We used a machine-learned model to estimate what the named method would give for every value below; these are not calculations or measurements. Some random noise has been added.

Property: pair stabilization energy (energy saved by combining two neutral defects into a neutral complex); system: antimony at a site normally held by Se paired with sulfur substituting for Se at nearest-neighbour distance in 1L MoSe<sub>2</sub>; estimated hybrid DFT (HSE06) value: 0.6 eV.
Density functional theory with estimated hybrid DFT (HSE06) puts the binding energy of the complex (neutral pair from neutral constituents, energy released on pairing) for Ta in an interstitial position complexed with a substitutional Sb impurity at the Si site (Ta(i)–Sb(Si)) in zinc-blende SiGe (F-43m, an ordered alloy) at about -0.1 eV.
The estimated r²SCAN+rVV10 data give the relaxed work of separation for Ir(111) on Ta<sub>2</sub>O<sub>5</sub>(110) with a sheet density of 8.2e14 oxygen atoms per cm² where the two meet (remark: this method failed a lab check: a work of adhesion's change between two substrates) as 0.5 J m-2.
As for Co on Si's site next to S on Si's site in diamond cubic Si (Fd-3m), the binding energy of the complex (neutral pair from neutral constituents, positive means attraction) with estimated hybrid DFT (HSE06) comes out at 2.3 eV.
Estimated hybrid DFT (HSE06) puts the association energy (positive means attraction) for neutral defects for the Re–Ga complex (Re_Ge–Ga_Ge) in germanium at -0.3 eV.
Result for one tungsten atom adsorbed on the sheet next to the ruthenium adatom in 1L MoSe<sub>2</sub>, estimated hybrid DFT (HSE06) level, binding energy (cost of moving the two defects far apart, all species neutral): 2.5 eV.
With exchange and correlation described by estimated DFT (r2SCAN), the solute segregation energy (energy with the dopant at its preferred interface site less that with it in the semiconductor) for an interstitial tungsten atom at the interface between amorphous Sc<sub>0.9</sub>Al<sub>0.1</sub>O<sub>1.5</sub> and Si(001) (remark: an idealized interface; a learned potential made the glass) is 0.3 eV.
What does estimated hybrid DFT (HSE06) give for the binding energy Eb (isolated defects minus complex) for neutral pair from neutral constituents of an interstitial tungsten atom complexed with an interstitial ruthenium atom (Wᵢ–Ruᵢ) in monoclinic ZrO₂ (P2₁/c)? 0.92 eV.
Entry for B-ended NbB<sub>2</sub>(0001) covered first with 5.3 atoms/nm² of carbon and then with Cu(111) (remark: not checked against measurements): estimated DFT (r2SCAN) relaxed work of adhesion = 2.2 J m-2.
